Surrogate-model predictions

compound & functional & remark & work of separation [J/m²] \\
\hline
YCuS₂ (001)/lanthanum niobate (221̄) junction & estimated r2SCAN+rVV10 & - & 0.66 \\
nickel disilicide (111)/calcium (100) junction & estimated r2SCAN+rVV10 & - & 2.3 \\
LaGa₂ (101̄2)/gold(I) iodide (001) junction & estimated r2SCAN+rVV10 & this method failed a lab check: work of separation & 1.37 \\
aluminum carbide (0001)/ruthenium ditelluride (111) junction & estimated r2SCAN+rVV10 & - & 0.57 \\
nickel monoaluminide (111)/germanium monosulfide (001) junction & estimated r2SCAN+rVV10 & this method failed a lab check: work of separation & 1.67 \\
calcium (111)/yttrium disilicate (010) junction & estimated r2SCAN+rVV10 & this method failed a lab check: work of separation & 1.15 \\
yttrium diboride (101̄0)/hexagonal gallium nitride (0001)A junction & estimated r2SCAN+rVV10 & this method failed a lab check: work of separation & 4.07 \\
strontium oxide (100)/bismuth oxybromide (001) junction & estimated r2SCAN+rVV10 & - & 0.38 \\
zinc tungstate (010) (wolframite type)–bismuth (0001) interface & estimated r2SCAN+rVV10 & this method failed a lab check: a work of adhesion's change between two substrates & 0.32 \\
YCu₅ (101̄0)/Pt₂B (0001) junction & estimated r2SCAN+rVV10 & - & 4.01 \\
I-42d CuInS2(101) on F-43m ZnTe(110) & estimated r2SCAN+rVV10 & - & 0.6 \\
NdMg₂ (111)/osmium diphosphide (001) junction & estimated r2SCAN+rVV10 & this method failed a lab check: work of separation & 3.41 \\
P-3m1 Ba5Nb4O15(0001) on R-3m RbTmO2(0001) & estimated r2SCAN+rVV10 & - & 0.7 \\
vanadium disilicide (112̄1) (C40 type)–beryllium (0001) interface & estimated r2SCAN+rVV10 & this method has passed no lab check, and failed one on pairs that react & 2.77 \\
iron diphosphide (101)/palladium diselenide (001) junction & estimated r2SCAN+rVV10 & - & 1.37 \\
ZrIr₃ (111)/ZrRh₃ (111) junction & estimated r2SCAN+rVV10 & - & 5.63 \\